Output of a DFT surrogate for known or invented materials:

With an ML model of a dielectric-dependent hybrid + SOC, we obtain for the β-Al₁.₂₅In₀.₂₅Ga₀.₅O₃/β-In₀.₂₅Ga₁.₇₅O₃ heterojunction grown on β-AlGaO₃(2̄01) (remark: this method failed a lab check) a valence-band offset (β-Al₁.₂₅In₀.₂₅Ga₀.₅O₃ minus β-In₀.₂₅Ga₁.₇₅O₃) of -0.28 eV. With an ML model of a dielectric-dependent hybrid + SOC, we obtain for the β-Al₀.₅Ga₁.₅O₃/β-Al₀.₇₅In₀.₅Ga₀.₇₅O₃ heterojunction grown on β-Al₀.₇₅Ga₁.₂₅O₃(2̄01) (remark: this method failed a lab check) a valence-band offset (β-Al₀.₅Ga₁.₅O₃ minus β-Al₀.₇₅In₀.₅Ga₀.₇₅O₃) of -0.40 eV. With an ML model of a dielectric-dependent hybrid + SOC, we obtain for the β-Al₁.₂₅Ga₀.₇₅O₃/β-Al₁.₂₅In₀.₂₅Ga₀.₅O₃ heterojunction grown on β-Al₀.₂₅In₀.₂₅Ga₁.₅O₃(010) (remark: this method failed a lab check) a valence-band offset (β-Al₁.₂₅Ga₀.₇₅O₃ minus β-Al₁.₂₅In₀.₂₅Ga₀.₅O₃) of 0.09 eV. With an ML model of a dielectric-dependent hybrid + SOC, we obtain for the β-Al₀.₅In₀.₅GaO₃/β-Al₀.₂₅Ga₁.₇₅O₃ heterojunction grown on β-Sc₂O₃(2̄01) (remark: this method failed a lab check) a valence-band offset (β-Al₀.₅In₀.₅GaO₃ minus β-Al₀.₂₅Ga₁.₇₅O₃) of 0.37 eV. Calculations on the NaTaO₃/LaAlO₃ heterojunction grown on Sr₀.₅Ca₀.₅Zr₀.₇₅Ti₀.₂₅O₃(001) with an ML model of a dielectric-dependent hybrid + SOC (remark: this method failed a lab check) yield a valence-band offset (NaTaO₃ minus LaAlO₃) of -0.14 eV. With an ML model of a dielectric-dependent hybrid + SOC, we obtain for Sr0.5Pb0.5SnO3/LaScO3 on KTa0.5Sb0.5O3(001) (remark: this method failed a lab check) a valence-band offset (Sr₀.₅Pb₀.₅SnO₃ minus LaScO₃) of 0.46 eV. With an ML model of a dielectric-dependent hybrid + SOC, we obtain for the NaTa₀.₂₅Sb₀.₇₅O₃/SrSnO₃ heterojunction grown on NdGaO₃(001) (remark: this method failed a lab check) a valence-band offset (NaTa₀.₂₅Sb₀.₇₅O₃ minus SrSnO₃) of -0.13 eV. Calculations on the PbHf₀.₅Ge₀.₅O₃/LaIn₀.₂₅Y₀.₇₅O₃ heterojunction grown on Ca₀.₅Pb₀.₅Zr₀.₅Ge₀.₅O₃(001) with an ML model of a dielectric-dependent hybrid + SOC (remark: this method failed a lab check) yield a valence-band offset (PbHf₀.₅Ge₀.₅O₃ minus LaIn₀.₂₅Y₀.₇₅O₃) of 0.67 eV. With an ML model of a dielectric-dependent hybrid + SOC, we obtain for β-AlGaO3/β-In0.75Ga1.25O3 on β-Al0.75Ga1.25O3(001) (remark: this method failed a lab check) a valence-band offset (β-AlGaO₃ minus β-In₀.₇₅Ga₁.₂₅O₃) of -0.49 eV. With an ML model of a dielectric-dependent hybrid + SOC, we obtain for the LaAl₀.₇₅Lu₀.₂₅O₃/CaZrO₃ heterojunction grown on KTaO₃(001) (remark: this method failed a lab check) a valence-band offset (LaAl₀.₇₅Lu₀.₂₅O₃ minus CaZrO₃) of 0.72 eV. Calculations on the β-Al₀.₅Ga₁.₅O₃/β-Al₁.₂₅Ga₀.₇₅O₃ heterojunction grown on β-Al₀.₇₅Ga₁.₂₅O₃(010) with an ML model of a dielectric-dependent hybrid + SOC (remark: this method failed a lab check) yield a valence-band offset (β-Al₀.₅Ga₁.₅O₃ minus β-Al₁.₂₅Ga₀.₇₅O₃) of 0.14 eV. With an ML model of a dielectric-dependent hybrid + SOC, we obtain for the SrZrO₃/LaAl₀.₅Lu₀.₅O₃ heterojunction grown on CaSn₀.₅Ge₀.₅O₃(001) (remark: this method failed a lab check) a valence-band offset (SrZrO₃ minus LaAl₀.₅Lu₀.₅O₃) of -0.70 eV. With an ML model of a dielectric-dependent hybrid + SOC, we obtain for KTa0.5Nb0.5O3/SrZr0.5Ti0.5O3 on SrTiO3(001) (remark: this method failed a lab check) a valence-band offset (KTa₀.₅Nb₀.₅O₃ minus SrZr₀.₅Ti₀.₅O₃) of 0.07 eV. With an ML model of a dielectric-dependent hybrid + SOC, we obtain for NaTaO3/NaTaO3 on K0.5Ag0.5NbO3(001) (remark: this method failed a lab check) a valence-band offset (first layer minus the second layer) of 0.02 eV. With an ML model of a dielectric-dependent hybrid + SOC, we obtain for La0.5Bi0.5Sc0.5Y0.5O3/KTaO3 on CaSnO3(001) (remark: this method failed a lab check) a valence-band offset (La₀.₅Bi₀.₅Sc₀.₅Y₀.₅O₃ minus KTaO₃) of 1.14 eV. With an ML model of a dielectric-dependent hybrid + SOC, we obtain for the β-In₀.₂₅Ga₁.₇₅O₃/β-Al₁.₅Ga₀.₅O₃ heterojunction grown on β-Ga₂O₃(010) (remark: this method failed a lab check) a valence-band offset (β-In₀.₂₅Ga₁.₇₅O₃ minus β-Al₁.₅Ga₀.₅O₃) of 0.09 eV.